Estimates for ideal, clean interfaces

crystal	functional	remark	work of separation W_sep [J/m^2]
Mg(0001)/CaMoO4(101) interface	estimated r2SCAN+rVV10	this method failed a lab check: work of separation	0.6
Co2B(110)/TaN(10-10) [P-6m2] interface	estimated r2SCAN+rVV10	-	3.1
Nb3Si2(110)/Al(110) interface	estimated r2SCAN+rVV10	-	3.6
ScPt3(110)/InS(101) interface	estimated r2SCAN+rVV10	this method failed a lab check: work of separation	2
Zr2Si(101)/t-ZrO2(101) interface	estimated r2SCAN+rVV10	this method failed a lab check: work of separation	1.6
ZrTe(10-11)/ScNi2(110) interface	estimated r2SCAN+rVV10	-	3.1
Cmcm BaPd(010) on R-3m Ca2PI(10-14)	estimated r2SCAN+rVV10	this method failed a lab check: work of separation	0.7
Ni(111) on RhSi(110) (FeSi structure)	estimated r2SCAN+rVV10	this method has passed no lab check, and failed one on pairs that react	3.7